{"compound": "Sn2RbNaP2", "space_group": "P-1, triclinic", "method": "ML-DFT-r2SCAN", "magnetization M [μ_B/atom]": 0.000}
{"compound": "Np2UK2S6", "space_group": "C2/m, monoclinic", "method": "ML-r2SCAN+rVV10 shifted to the HSE06 gap", "refractive index n (λ = 589 nm)": 2.57}
{"compound": "BaPdIn3", "space_group": "I4mm", "method": "ML-DFT-r2SCAN", "longitudinal sound velocity vL [km s⁻¹]": 3.38}
{"compound": "MoIr2V", "space_group": "P42/mmc", "method": "ML-DFT-r2SCAN", "cell volume per atom [Å³ per atom]": 14.2}
{"compound": "Ga5Ti2Zr", "space_group": "I4mm, tetragonal", "method": "ML-r2SCAN+rVV10", "mass per unit volume [g/cm3]": 6.95}
{"compound": "BaZrGe2O7", "space_group": "C2, monoclinic", "method": "ML-r2SCAN+U", "frequency of the highest phonon mode [1/cm]": 905}
{"compound": "Ge2RuF8", "space_group": "C2/m, monoclinic", "method": "ML-DFT-r2SCAN", "lattice vibrational free energy at 50 K [meV atom⁻¹]": 50.0}
{"compound": "CdBSe2", "space_group": "R3m, rhombohedral", "method": "ML-DFT-r2SCAN", "shear sound velocity [km s⁻¹]": 1.98}
{"compound": "NiGaAlO4", "space_group": "P4122", "method": "ML-r2SCAN with spin–orbit coupling", "CB spin splitting [meV]": 0.0}
{"compound": "Co7MnC4", "space_group": "Cmcm, orthorhombic", "method": "ML-DFT-PBEsol", "Young's modulus E [GPa]": 286}
{"compound": "magnesium metaphosphate (MgP2O6)", "space_group": "C2/c, monoclinic", "method": "ML-DFT-r2SCAN", "frequency of the strongest IR mode [1/cm]": 1003}
{"compound": "In4Rh5Mg", "space_group": "C2/m, monoclinic", "method": "ML-DFT-r2SCAN", "imaginary dielectric function ε2 (interband only) at 0.75 eV": 26.8}
{"compound": "AlRb4Fr4F11", "space_group": "P212121, orthorhombic", "method": "ML-r2SCAN shifted to the HSE06 gap", "lowest photon energy with direct absorption coefficient α_dir ≥ 1 μm⁻¹ [eV]": 7.30}
{"compound": "SrTi(BO3)2", "space_group": "C2", "system": "at 300 K", "method": "ML-DFT-r2SCAN", "c-axis phonon thermal conductivity kph [W/(m K)]": 2.82}
{"compound": "Ru3Sr2Ba", "space_group": "C2/m, monoclinic", "method": "ML-DFT-r2SCAN", "unscreened intraband plasma energy [eV]": 2.27}
{"compound": "La5Bi4S", "space_group": "Immm", "method": "ML-r2SCAN+rVV10", "Poisson's ratio ν": 0.263}
{"compound": "Na6CaF12", "space_group": "P1, triclinic", "method": "ML-DFT-r2SCAN", "elastic stiffness C66 [GPa]": 20.4}
{"compound": "SrYAu2Zn2", "space_group": "P-3m1", "method": "ML-DFT-r2SCAN", "average elastic wave velocity vm [km s⁻¹]": 1.76}
{"compound": "Ni9CuGa2", "space_group": "P4/mmm", "method": "ML-DFT-r2SCAN", "universal anisotropy factor AU": 1.57}
{"compound": "Ta3Au3Ga2", "space_group": "P-62m", "method": "ML-DFT-r2SCAN", "imaginary dielectric function ε2 (interband only) at 5 eV": 10.9}
{"compound": "ZnCuZrTi", "space_group": "C2/m, monoclinic", "method": "ML-DFT-r2SCAN", "energy of cohesion [eV per atom]": 4.09}
{"compound": "V2RuGe", "space_group": "P21/m", "method": "ML-DFT-r2SCAN", "cell volume per atom [Å³ per atom]": 13.5}
{"compound": "C3H9Br2N", "space_group": "P21/c", "method": "ML-DFT-r2SCAN", "bandgap (r2SCAN, SOC not included) [eV]": 4.80}
{"compound": "SnAu3Mg4", "space_group": "R-3m, rhombohedral", "method": "ML-DFT-r2SCAN", "unscreened intraband plasma energy [eV]": 7.62}